# Properties predicted by machine learning for known or invented materials (not first-principles results)

Q: What does ML-HSE give for In7FeCu16O32 (C2, No. 5)?
A: The high-frequency dielectric constant is 6.77.

Task: estimate the ML-r2SCAN+U and HSE06 result for Ca2C2Sn3H3F5 (C2/c).
Answer: high-frequency dielectric constant 3.93

Q: What does ML-r2SCAN+U and HSE06 give for MnNiNd2O6 double perovskite?
A: The high-frequency dielectric constant is 5.55.

Q: What does ML-r²SCAN give for TlAgTiO4 (P4/nmm)?
A: The r2SCAN electronic dielectric constant is 6.03.

Q: What does ML-HSE give for MoTaVO6 (P4_2nm, No. 102)?
A: The high-frequency dielectric constant is 6.57.

Q: What does ML-r²SCAN give for Sc4Mg3O9 (R3, No. 146)?
A: The r2SCAN electronic dielectric constant is 3.89.

Q: What does ML-r²SCAN give for Rb10SrCl12 (I-43m)?
A: The high-frequency dielectric constant is 2.24.

Q: What does ML-HSE give for Ba2As6O11 (P-1, No. 2)?
A: The high-frequency dielectric constant is 3.43.

Q: What does ML-HSE give for BaGeP2 (I-42d, No. 122)?
A: The high-frequency dielectric constant is 9.1.

Q: What does ML-r2SCANh give for Ca3Si2SnAs3P3 (C2, No. 5)?
A: The high-frequency dielectric constant is 8.9.

Task: estimate the ML-r²SCAN result for Si6Se (Cmcm, No. 63).
Answer: r2SCAN electronic dielectric constant 10.3

Task: estimate the ML-HSE06, on the structure from r2SCAN+U result for In2MnZnO6 (R3, No. 146).
Answer: high-frequency dielectric constant 5.09

Q: What does ML-HSE give for Pr3NaK2S6O24 (P-1, No. 2)?
A: The high-frequency dielectric constant is 2.54.

Q: What does ML-HSE give for Ag2CaO4 (I4_1/a, No. 88)?
A: The high-frequency dielectric constant is 6.26.

Task: estimate the ML-r²SCAN result for Al2MgEuBa2F14 (C2/c, No. 15).
Answer: high-frequency dielectric constant 2.43

Q: What does ML-HSE06, on the structure from r2SCAN give for spinel Co3O4?
A: The high-frequency dielectric constant (HSE06) is 5.91.